* LaAl0.75Sc0.25O3–K0.5Ag0.5NbO3 heterointerface, coherently strained to (001)-oriented SrTiO3: an ML model of a dielectric-dependent hybrid + SOC (remark: this method failed a lab check) hole barrier from the first layer into the second -0.56 eV
* monoclinic SrNi(SiN)4·5H2O(11-2) slab (C2/m), from the bulk band edges: ML-HSE06 hybrid DFT ionization energy 6.02 eV
* LaC2/H-terminated diamond(110) stack: ML-r2SCAN meta-GGA interface energy 0.18 J/m²
* RhPb/Si(111) stack: ML-r2SCAN meta-GGA interface energy -0.71 J/m²
* Pbcn FeAl3Si2(110) on Pnma SrSnO3(001): ML-r²SCAN+rVV10 with HSE06 band edges (remark: this method failed a lab check) electron barrier -0.18 eV
* monoclinic Tl2LaBr5 (C2): ML-r²SCAN+rVV10 hole mass 1.39 m_e
* InSb (F-43m), (110) surface: ML-r²SCAN+rVV10 ionization energy 4.71 eV
* amorphous Co49Si42Zr9 oxide: ML-r²SCAN+rVV10 (remark: a learned potential made the glass) Young's modulus 74 GPa
* CrH21C10N3O14 (P-1): ML-r²SCAN+rVV10 mean electron effective mass 5.6 m_e
* tetragonal Ta8Fe2BCF4 (P4/mbm): ML-DFT (PBEsol) phonon-limited resistivity at 300 K 95 μΩ cm
* crystalline NbW/a-Al2O3, with 2 interfacial O atoms per nm²: ML-r2SCAN meta-GGA (remark: a learned potential made the glass) unrelaxed work of separation 2.44 J/m²
* Ga(111) (Cmce)/CaAl4O7(11-1) (C2/c): ML-r²SCAN+rVV10 (remark: this method failed a lab check) work of separation 1.16 J/m²
* hexagonal Zn4Cu8H3F21 (P6_3/mmc): ML-r²SCAN and HSE06 static dielectric constant 7.1
* LaRh2/AlSb(110) stack: ML-r²SCAN with HSE06 band edges (remark: this method failed a lab check) electron barrier 0.87 eV
* hexagonal Ta2Hf3Ge (P6_3/mmc): ML-r2SCAN meta-GGA plasma frequency 3.30 eV
* InGaAs (37.5% In)–In0.1875Al0.375Ga0.4375As heterointerface, coherently strained to (001)-oriented ZnSe: ML-HSE06 + SOC (remark: this method failed a lab check) electron barrier from the first layer into the second 0.53 eV
* cubic Ag2MgBr4 (Fd-3m): ML-r²SCAN+rVV10 shear modulus 7.0 GPa
* Re (Im-3m), dilute Zr solute: ML-r2SCAN meta-GGA heat of solution from its element -0.29 eV
* monoclinic Li5ClO6 (C2/m), at T = 300 K: ML-r2SCAN meta-GGA isotopically pure lattice thermal conductivity 4.7 W/(m K)
* tetragonal CsAu2Cl2(001) slab (I4/mmm): ML-r2SCAN meta-GGA work function 3.13 eV
* cubic K2Sr3Si8 (P-43m): ML-B3LYP estimated band gap 1.97 eV
* Cu(NH3)2Cl (C2/c): ML-r²SCAN and r²SCAN+rVV10 electronic permittivity 2.99
* rhombohedral RbHf4N5(0001) slab (R-3m): ML-r²SCAN+rVV10 work function 2.57 eV
* trigonal Ac2Sn2Te5 (P-3m1), at T = 300 K: ML-r²SCAN+rVV10 isotopically pure lattice thermal conductivity 1.02 W/(m K)
* LiBSn2Se6 (Cc), (130) surface: ML-r2SCAN meta-GGA surface energy 0.27 J/m2
* InAs–GaAsP (37.5% P) heterointerface, coherently strained to (001)-oriented GaAs: ML-HSE06 + SOC (remark: this method failed a lab check) electron barrier from the first layer into the second 0.80 eV
* TaC/diamond(110) stack: ML-r²SCAN with HSE06 band edges (remark: this method failed a lab check) electron barrier 4.33 eV
* Y3GaO6(110) (Cmc2_1)/GeO2(10-11) (P3_121) interface: ML-r²SCAN+rVV10 with HSE06 band edges valence offset (film less substrate) 1.78 eV
* PdCu/Ge(110) stack: ML-r²SCAN with HSE06 band edges (remark: this method failed a lab check) electron barrier 0.59 eV
* orthorhombic Cd2Be3S5 (Imm2): ML-r²SCANh electronic permittivity 5.05
* Rb2Se3(010) (Cmc2_1)/SrO(100) (Fm-3m) interface: ML-r²SCAN+rVV10 with HSE06 band edges valence offset (film less substrate) 0.68 eV
* hexagonal La3BeScS7 (P6_3), vacancy on the Be sublattice: ML-DD-RSH-CAM (remark: further charges may be stable) transition level above valence band (0/-1) 0.98 eV